Estimates from a network trained on simulations for possibly hypothetical materials:

[ML-HSE06] Cd2MgSe3 in Imm2, No. 44, Se-on-Cd antisite (remark: further charges may be stable): transition level above valence band (+1/0) = 0.62 eV
[ML-HSE06] In4P2Te3 in Imm2, No. 44, interstitial P (remark: further charges may be stable): transition level above valence band (+1/0) = 0.41 eV